Estimates, from a fitted model

# ML-estimated Debye temperature [K]; ML-estimated atomic volume [Å³]; ML-estimated bulk modulus [GPa]
Cu₉Se₄Au₆O₁₄ (C2/m), 190 14.41 53
YFeBN, 550 11.70 172
Fe₂Hf₂O₇, 479 11.11 193
Ru₂Sr, 217 19.21 121
Rh₆Sn₆Ho, 311 18.46 144
Co₁₂VZr₉Si₁₄, 486 14.17 173
SrH₂Co₂, 345 13.05 66
Cu₂CrSb₂Se₂O₄, 261 15.41 69
ZrP₁.₆₈S₀.₃₂, 477 17.20 139
HoGe₂Au, 239 19.51 103
PbCa, 164 30.0 34.5
Tm₅S₄, 276 21.4 92
Mg3Si2Te6, 187 29.1 31.1
La₀.₀₁Ho₀.₉₉Co₂Ge₂, 371 15.87 126
Fe₂Ca₄Te₂S₅, 273 23.8 50
CoLiBa₂N₂, 243 20.3 52